Output of a DFT surrogate for possibly hypothetical materials (not calculations):

ML-r²SCAN+U run on SrFe2V4O14 (P-1) finished: distance to the next valence band of its spin = 0.013 eV
ML-r²SCAN+U run on ErSe3Fe4O12 (Im-3) finished: distance to the next valence band of its spin = 0.002 eV
ML-r²SCAN+U run on CrPt2V3(PO4)6 (P1) finished: distance to the next valence band of its spin = 0.083 eV
ML-r²SCAN run on Cu2Ca3O4F2 (I-4m2) finished: distance to the next valence band of its spin = 0.047 eV
ML-r²SCAN run on Cu4Rb3NaTe2O12 (C2/m) finished: distance to the next valence band of its spin = 0.005 eV
ML-r²SCAN+rVV10 run on Si5H10Cl3MoO2 (P-1) finished: distance to the next valence band of its spin = 0.047 eV
ML-r²SCAN+U+rVV10 run on ScMn5O12 (C2/m) finished: distance to the next valence band of its spin = 0.086 eV
ML-r²SCAN+U run on VCrMg14O16 (Pmmm) finished: distance to the next valence band of its spin = 0.849 eV
ML-r²SCAN+U run on HfMnO4 (P2/c) finished: distance to the next valence band of its spin = 0.022 eV
ML-r²SCAN run on V3Mg2NaO10 (P-1) finished: distance to the next valence band of its spin = 0.013 eV
ML-r²SCAN+U run on Cr4La4InAsO15 (Cmmm) finished: distance to the next valence band of its spin = 0.009 eV
ML-r²SCAN+U run on V3AcO8 (P1) finished: distance to the next valence band of its spin = 0.128 eV
ML-r²SCAN run on CuAcF6 (P-1) finished: distance to the next valence band of its spin = 0.089 eV
ML-r²SCAN+U run on VCr2Na3O6 (C2/m) finished: distance to the next valence band of its spin = 0.086 eV
ML-r²SCAN+U run on MnMgK2F6 (P4/mmm) finished: distance to the next valence band of its spin = 0.092 eV
ML-r²SCAN+rVV10 run on U2O2IF (P4mm) finished: distance to the next valence band of its spin = 0.007 eV
ML-r²SCAN run on Ce2NHBr2 (Ibam) finished: distance to the next valence band of its spin = 0.000 eV
ML-r²SCAN run on Cu10ZnO26P6 (P-1) finished: distance to the next valence band of its spin = 0.009 eV
ML-r²SCAN run on MnLiKSe2 (I-4m2) finished: distance to the next valence band of its spin = 0.123 eV
ML-r²SCAN+U run on MnLiGe2O6 (C2/c) finished: distance to the next valence band of its spin = 0.096 eV
ML-r²SCAN+U run on Ni2CrV3(PO4)6 (P1) finished: distance to the next valence band of its spin = 0.145 eV
ML-r²SCAN+U run on HfNi3O5 (P2_1/m) finished: distance to the next valence band of its spin = 0.014 eV
ML-r²SCAN+U+rVV10 run on CrInCl3 (P2_1/c) finished: distance to the next valence band of its spin = 0.004 eV
ML-r²SCAN+U run on CoSbO4 (Cmmm) finished: distance to the next valence band of its spin = 0.398 eV